Machine-learning estimates, not calculations

At the estimated HSE level, Cu at an interstitial site neighboring Cu at an interstitial site in monoclinic HfO2 shows a binding energy (positive if they attract) (Cu_i(+2) + Cu_i(+2) → Cu_i–Cu_i(+4)) of -0.65 eV.

At the ML-estimated HSE level, Hf on Zn's site next to Si on Zn's site in zinc-blende ZnS [F-43m] shows a binding energy (positive if they attract) (Hf_Zn(+1) + Si_Zn(0) → Hf_Zn–Si_Zn(+1)) of 0.55 eV.

According to ML-estimated HSE, Al on Si's site next to Lu on C's site in 3C-SiC [F-43m] (remark: shallow levels aren't counted) has a transition level above valence band (+2/+1) of 0.76 eV.

According to ML-predicted HSE, Ag on the Ga site neighboring Cd on the Ga site in CuAu-I ordered In0.5Ga0.5As (modeled as an ordered alloy) has a binding energy (positive if they attract) (Ag_Ga(0) + Cd_Ga(-1) → Ag_Ga–Cd_Ga(-1)) of 0.01 eV.

According to ML-predicted HSE, Al on Zr's site next to Lu on Hf's site in HfZrO4 [Pc] (an ordered alloy) has a binding energy (positive if they attract) (Al_Zr(0) + Lu_Hf(0) → Al_Zr–Lu_Hf(0)) of 1.19 eV.

According to ML-predicted HSE, Ba on the Si site neighboring a Si-on-Hf antisite defect in HfO4Si [#141] has a binding energy (positive if they attract) (Fermi level at mid-gap) of 1.71 eV.

At the surrogate HSE level, Mg on the Y site neighboring Co at an interstitial site in C-type O3Y2 shows a binding energy (positive if they attract) (Mg_Y(-1) + Co_i(-1) → Mg_Y–Co_i(-2)) of 0.08 eV.

At the estimated HSE level, W on the Al site neighboring H at an interstitial site in AlAs shows a binding energy (positive if they attract) (between neutral defects) of 2.01 eV.